Every entry in this file is a machine-learned estimate of what the listed functional would return, not a calculated or measured result. Some random noise has been added.

The short answer is that the ML-predicted r2SCAN interface segregation energy for the Mg-on-Si substitution at the interface that SiGe(100) forms with Gd (hcp) (remark: an idealized interface) is about -2.3 eV.
In the ML-predicted HSE06 description of the defect in diamond cubic silicon made by adding an interstitial Cu atom to a cluster of four S substituted next to a vacancy, the incremental binding energy (separate cluster and interstitial minus the combined complex, all neutral) is 0.8 eV.
Applied to a native Sc interstitial neighboring Cr in an interstitial position in cubic Sc2O3, ML-predicted HSE06 gives the binding energy (positive if they attract) (between neutral defects) as about -0.2 eV.
Checked the ML-predicted HSE06 complex binding energy for neutral pair from neutral constituents (positive = bound) for the Fe–Li complex (Feᵢ–Liᵢ) in alpha-aluminum oxide and got 0.1 eV.
Estimated segregation energy (best interface site versus semiconductor bulk, negative values favour pile-up) for the Sr/Ge(111) interface with Se on the Ge sublattice (remark: an idealized interface) (ML-predicted r2SCAN): -1.9 eV.
Applied to Cl on Se's site next to P on Se's site in 2H-WSe2 (P63/mmc), ML-predicted HSE06 gives the complex binding energy (positive if bound) for neutral defects as 1.2 eV.
We report the ML-predicted HSE06 association energy (neutral defects, positive = bound) for a tantalum–bismuth defect pair (TaGe–BiGe) in diamond-cubic germanium (No. 227) as 0.4 eV.
With the ML-predicted r2SCAN functional, the relaxed work of adhesion for the Cu(111)/Al-terminated 211 MAX-structured Nb2AlC(0001) interface with 1.2e15 H atoms per square centimetre (remark: not checked against measurements) works out to about 1.4 J m-2.
When the Ta-Cu pair (Ta_Si–Cu_i) in zinc-blende SiGe (an ordered alloy) is treated with ML-predicted HSE06, the binding energy (positive if they attract) (between neutral defects) is about 0.98 eV.
Note that the ML-predicted r2SCAN relaxed separation work for a film of In(101) on ζ-Fe2N-structured Mo2C(111) with H at a coverage of 1.10 ML at the interface (remark: not checked against measurements) is 0.8 J m-2.
